Estimates from a network trained on simulations for known or invented materials (not first-principles results)

[ML-DFT-r2SCAN] Sc6Mn3Ni6Ru2Ga (P-3m1, No. 164): unsigned degree of spin polarisation at E_F = 0.8 %
[ML-DFT-r2SCAN] AcNaW2O8 (C2/m, No. 12), (010) face, from the bulk band edges: EA = 2.09 eV